Machine-learning estimates, not calculations

Pm-3m VTc(111) on P-6m2 ZrTe(10-10) / ML-r2SCAN+rVV10 / work of separation: 2.27 J/m²
Sr (111) on a SiO2 (101) (α-cristobalite structure) substrate / ML-r2SCAN+rVV10 (remark: this method failed a lab check: a work of adhesion's change between two substrates) / work of separation: 0.33 J/m²